Predictions of a model fitted to DFT (not simulated directly):

Calculations on Ca4Cu4InSi [#83] with ML-DFT-r2SCAN yield a resistivity–mean free path product along the worst axis of 29.3 ×10⁻¹⁶ Ω m².
With ML-DFT-r2SCAN, we obtain for Sr3TiCu [P21/m] an E of 24.2 GPa.
Calculations on As4Ga3Sc [#215] with ML-r2SCAN+rVV10 and r2SCAN yield a largest piezoelectric shear constant d of 3.5 pC/N.
With ML-DFT-r2SCAN, we obtain for KZrF5·H2O [#14] a splitting of the top two valence bands of 0.001 eV.
Calculations on MnSe4V [#164] with ML-r2SCAN+rVV10 yield a real part of the relative permittivity at 633 nm of 5.2.
Calculations on Al2SbAsPd2O12 [P-31c] with ML-r2SCAN+U yield a vibrational free energy F_vib at T = 200 K of 77.7 meV per atom.
Calculations on In5RhSe8 [#5] with ML-r2SCAN+rVV10 shifted to the HSE06 gap yield an ideal solar cell efficiency for a 0.5 μm thick absorber with direct absorption only of 27.2 %.
Calculations on K3Zn(NO3)F4 [C2/c] with ML-DFT-r2SCAN yield a r2SCAN band gap without spin-orbit coupling of 3.76 eV.
With ML-DFT-r2SCAN, we obtain for LiO3Te [#161] a mh* (DOS) of 5.3 m_e.
With ML-DFT-r2SCAN, we obtain for the (11-20) surface of Sc3Co4O [R-3m] a mean in-plane tensile surface stress of 1.22 N/m.
With ML-DFT-r2SCAN, we obtain for Be2CoSiV2 [#63] a reflectance at 650 nm of 55.8 %.
Calculations on AgIn2RhSc3Sn2 [#162] with ML-DFT-r2SCAN yield an imaginary dielectric function ε2 (interband only) at 1 eV of 29.9.